The numbers that follow are not calculations or measurements: all are machine-learned estimates of what the specified method would give. Some random noise has been added.

In the case of a single Al atom replacing Si at the interface of amorphous Ho2Si2O7 on Si(001) (remark: an idealized interface; a learned potential made the glass), the segregation energy (negative when the best interface site is more stable than a site inside the semiconductor) from estimated r2SCAN is -0.62 eV.
We consider Cu(111) in contact with TeO2(101) (paratellurite structure) across an interface containing a sheet density of 7.0e14 S atoms per cm² (remark: not checked against measurements), for which the estimated r2SCAN relaxed work of adhesion is 0.1 J/m2.
Turning to an interstitial Na atom bound to a monovacancy with one As substituted in its first shell in Ge (remark: all defects neutral), the estimated HSE06 incremental interstitial binding energy amounts to 1.4 eV.
Modelling Ta(110) in contact with MoSi2(001) (molybdenum disilicide structure) across an interface containing 6.5e14 atoms/cm² of H (remark: not checked against measurements) with estimated r2SCAN, one finds that the interfacial work of separation is about 3.1 J/m².
If estimated r2SCAN is used for anti-anatase-type Mo2N(100) covered first with an amount of O equivalent to 0.57 ML and then with Bi(0001) (remark: not checked against measurements), the resulting relaxed work of separation (impurity left on the energetically preferred surface) is 0.6 J/m2.
When a pair of adjacent defects in hafnon, HfSiO4 comprising a vacancy on the Hf sublattice and Mo at a site normally held by Hf (remark: all defects neutral) is treated with estimated HSE06, the binding energy is 3.30 eV.
The predicted pairing energy (isolated neutral defects minus neutral pair, positive if bound) for Ti at a site normally held by Si and Fe at an interstitial site side by side in silicon, using estimated HSE06, is about 1.6 eV.
For a single Cr interstitial at the boundary between SiGe(001) and a film of In (remark: an idealized interface), the estimated r2SCAN interface segregation energy (referenced to the dopant inside the semiconductor, negative if the best interface site attracts it) is about -0.2 eV.
